Estimated by a model fitted to DFT

Task: estimate the ML-r2SCAN+rVV10 result for I-42m Cu2CdGeTe4(001) on Pm-3m CsBr(110).
Answer: work of separation 0.35 J/m²

Q: What does ML-r2SCAN+rVV10 give for Immm CsO(011) on Fm-3m RbI(100)?
A: The work of separation is 0.18 J/m².

Q: What does ML-r2SCAN+rVV10 give for ZrSi2(010) [Cmcm] on a Ti3InN(100) [Pm-3m] substrate?
A: The work of separation is 3.92 J/m².

Task: estimate the ML-r2SCAN+rVV10 result for R-3m KHoS2(10-14) on Pm-3m BaSnO3(100).
Answer: work of separation 1.91 J/m²